Output of a DFT surrogate for materials that may not exist (not calculations):

[ML-r²SCAN on a learned potential's paths] O6SiTeZn in P-31c, V(O) migration, ion charge: -2, path: the easiest: migration barrier = 1.16 eV
[ML-r²SCAN on a learned potential's paths] Cu2GeO4Zn in Pnma, V(Cu) migration, ion charge: 1, path: the easiest: migration barrier = 0.76 eV
[ML-r²SCAN on a learned potential's paths] O3SrZr in Pm-3m, V(O) migration, ion charge: -2, path: the easiest: migration barrier = 0.49 eV
[ML-r²SCAN on a learned potential's paths] BiO4P in I41/a, V(O) migration, ion charge: -2, path: the easiest: migration barrier = 0.62 eV
[ML-r²SCAN on a learned potential's paths] Ba2MgPd4Ge4 in Cmcm, Ba migration by the vacancy mechanism, path: the easiest: migration barrier = 1.20 eV
[ML-HSE06 on a learned potential's paths] Cu2InO6Ru in P-1, V(Ru) migration, ion charge: 2, path: the easiest: migration barrier = 2.59 eV
[ML-r²SCAN on a learned potential's paths] Mn2O16W7 in R-3, V(O) migration, ion charge: -2, path: the easiest: migration barrier = 1.26 eV
[ML-HSE06 on a learned potential's paths] Cu3Ir in Pm-3m, V(Cu) migration, ion charge: 1, path: the easiest: migration barrier = 0.88 eV
[ML-r²SCAN+rVV10 on a learned potential's paths] La3CuSiTe7 in P63, Cu migration by the interstitial mechanism, charge: 1, path: the easiest: migration barrier = 0.26 eV
[ML-HSE06 on a learned potential's paths] Nd2Tb4O9 in C2/m, O migration by the vacancy mechanism, charge: 2, path: the easiest: migration barrier = 0.71 eV
[ML-HSE06 on a learned potential's paths] CdCu2SrTe4 in I-42m, Cu(i) diffusion, ion charge: 1, path: the easiest: migration barrier = 0.18 eV
[ML-r²SCAN on a learned potential's paths] MnPd in Pnma, Pd(i) diffusion, path: the easiest: migration barrier = 0.34 eV
[ML-HSE06 on a learned potential's paths] AgAlTe4Zn2 in I-42m, V(Ag) migration, ion charge: 1, path: the easiest: migration barrier = 1.09 eV
[ML-r²SCAN on a learned potential's paths] ordered Hg0.25Zn0.75Se in P-43m, V(Zn) migration, ion charge: 2, path: the easiest: migration barrier = 1.24 eV
[ML-r²SCAN on a learned potential's paths] C13H19NO5 in P21, O migration by the interstitial mechanism, charge: -2, path: the easiest: migration barrier = 0.71 eV
[ML-r²SCAN on a learned potential's paths] ordered AgTe0.5S0.5 in I-4m2, V(Te) migration, ion charge: 2, path: the easiest: migration barrier = 0.58 eV